Within ML-r²SCAN+rVV10 with HSE06 band edges, NiAl(110)/MgAl2O4(001) is found to have a Φ_Bn of 3.29 eV.

Within ML-r²SCAN+rVV10 with HSE06 band edges, NiAl(110)/BaO-terminated BaZrO3(001) is found to have a Φ_Bn of 1.23 eV.

Pb(111)/TiO2-terminated SrTiO3(001) was studied in ML-r²SCAN+rVV10 with HSE06 band edges, where its Φ_Bn equals 0.28 eV.

Within ML-r²SCAN+rVV10 with HSE06 band edges, Fe(110)/Sn-terminated SrSnO3(010) is found to have a Φ_Bn of 0.58 eV.

Al3Sc(111)/Pb-terminated PbTiO3(100) was studied in ML-r²SCAN+rVV10 with HSE06 band edges, where its Φ_Bn equals 0.80 eV.

Within ML-r²SCAN+rVV10 with HSE06 band edges, Ba(110)/Ca-terminated CaSnO3(010) is found to have a Φ_Bn of -0.11 eV.

Mg(0001)/ZnO(10−10) was studied in ML-r²SCAN+rVV10 with HSE06 band edges, where its Φ_Bn equals -0.36 eV.

Within ML-r²SCAN+rVV10 with HSE06 band edges, Ru(0001) on LiYF4(101) (scheelite structure) is found to have a Φ_Bn of 4.27 eV.

Sr(001) on LaInO3(100) (orthorhombic perovskite structure) was studied in ML-r²SCAN+rVV10 with HSE06 band edges, where its Φ_Bn equals 0.62 eV.

Sr(111)/AlF3(10−10) was studied in ML-r²SCAN+rVV10 with HSE06 band edges, where its Φ_Bn equals 2.21 eV.

Within ML-r²SCAN+rVV10 with HSE06 band edges, Nb(110)/TiO2-terminated BaTiO3(001) is found to have a Φ_Bn of -0.05 eV.

Bi(0001)/BeAl2O4(101) was studied in ML-r²SCAN+rVV10 with HSE06 band edges, where its Φ_Bn equals 4.97 eV.